Estimates from a network trained on simulations.

formula  space group  case  theory  remark  result
Tl2O3  R-3c  (01-12) surface  ML-DFT-PBEsol  -  vacuum work function 5.97 eV
non-crystalline Se50Te50  -  -  ML-DFT-r2SCAN  a learned potential made the glass  static dielectric constant 24.3
ScOS  P1  -  ML-r²SCAN and r²SCAN+rVV10  -  ε_s 16.5
Co5Ni3  Cmmm  neutral vacancy on the Ni sublattice, Ni-rich growth conditions  ML-DFT-r2SCAN  -  E_form 1.83 eV
non-crystalline 84.4GeO2–15.6Sc2O3 (mol%)  -  -  ML-DFT-r2SCAN  a learned potential made the glass  predicted electronic gap counting tail states 3.68 eV
HfTaAgAl3  R3m  -  ML-DFT-r2SCAN  -  modulus of rigidity 98 GPa
amorphous Ta0.8La0.2O2.3 on monolayer WSe2  -  -  ML-r²SCAN with hybrid band edges  a learned potential made the glass; this method failed a lab check  conduction band offset (CBO, barrier for electrons) 0.73 eV
BiSbTe3  P32  -  ML-r²SCAN+rVV10  -  hole eff. mass 0.35 m₀
NaLaSe2  Pc  -  ML-DFT-HSE06  -  predicted E_gap 2.74 eV
VPd3 in contact with Ge(111)  -  -  ML-r²SCAN with HSE06 band edges  this method failed a lab check  Schottky barrier height for electrons 0.67 eV
β-Ga2O3/β-(AlxGa1−x)2O3 (x = 0.625) heterojunction, strained to β-Ga2O3 (−201)  -  -  an ML model of a dielectric-dependent hybrid + spin-orbit coupling  this method failed a lab check  VBO (first layer − the second layer) 0.27 eV
Na3Ni8HSe3O18  P63/mcm  -  ML-DFT-r2SCAN  -  hole eff. mass 9.1 m₀
RhVO3  Cc  -  ML-DFT-r2SCAN  -  bulk modulus 233 GPa
NaCdCl3  Pnma  -  ML-DFT-HSE06  -  high-frequency relative permittivity 3.00
TlZn2AuO4  R-3m  -  ML-DFT-r2SCAN  -  modulus of rigidity 33.1 GPa
KLi4Ag2SbClF13  Pbca  -  ML-DFT-r2SCAN  -  ε_s 7.3